Read every value below as a machine-learned estimate of what the stated method would give, not as a calculation or measurement. Some random noise has been added.

We consider the As(C)–Sc(C) complex in C (Fd3̄m), for which the estimated DFT-HSE06 pairing energy (neutral defects, isolated defects minus complex) is 4.06 eV.
With the estimated DFT-HSE06 functional, the binding energy (positive if they attract) (between neutral defects) for a F–C defect pair (F<sub>i</sub>–C<sub>i</sub>) in zinc blende SiC works out to about 1.67 eV.
We consider a defect pair of a Se-on-O substitution and a Zr-on-Ti substitution in tetragonal TiSrO3, for which the estimated DFT-HSE06 complex binding energy for neutral defects (positive if bound) is 0.1 eV.
Entry for an interface between CoSi2 and Ge (001) containing substitutional In on the Ge site (remark: an idealized interface): estimated DFT-r2SCAN segregation energy (final minus initial energy as the dopant leaves the semiconductor interior for the best interface site) = -1.25 eV.
Property: work of adhesion (energy per area to part the interface into relaxed surfaces, leaving the impurity where the energy is lower); system: an interface holding an amount of S equivalent to 1.25 ML between Bi (0001) and NiGe (011) (MnP structure) (remark: this method has passed no lab check, and failed one on pairs that react); estimated r²SCAN+rVV10 value: about 0.69 J m-2.
Within the estimated DFT-r2SCAN approximation, the bulk-to-interface transfer energy (dopant energy at the best interface site minus that in the semiconductor) for one As atom in place of a host Si atom at the buried interface of amorphous Dy0.9Si0.1O1.55-covered SiGe (001) (remark: an idealized interface; a learned potential made the glass) takes the value about -0.5 eV.
With exchange and correlation described by estimated DFT-HSE06, the neutral-interstitial binding energy for the defect in diamond cubic Si made by adding interstitial Ta to the Al4V complex is 1.98 eV.
Based on estimated DFT-r2SCAN, the dopant segregation energy (best interface site relative to the semiconductor interior, negative if the interface is preferred) for one Zr atom in an interstitial position at the interface that Si (001) forms with Ni3Ge (remark: an idealized interface) is estimated at -3.1 eV.
For a vacancy of O next to interstitial vanadium in cubic Y2O3 (Ia-3), the estimated DFT-HSE06 binding energy (positive if they attract) (between neutral defects) is about 1.8 eV.
Within estimated DFT-HSE06, the complex binding energy (positive = bound) for neutral pair from neutral constituents for Te on O's site next to interstitial Cr in Si2N2O (Cmc21) comes to about 0.6 eV.
Result for Sn at a site normally held by Si at an interface site in the V/SiGe (001) stack (remark: an idealized interface), estimated DFT-r2SCAN level, best-site segregation energy (interface minus semiconductor interior): -0.41 eV.
Our estimated DFT-HSE06 estimate of the binding energy (positive if they attract) (between neutral defects) for a complex of C at the La position and Mn at the La position in hexagonal La₂O₃ is 0.42 eV.
Going by estimated DFT-HSE06, the binding energy Eb for neutral defects (positive means attraction) for a Pt_Ge-Ti_Ge pair in Ge should be 0.93 eV.
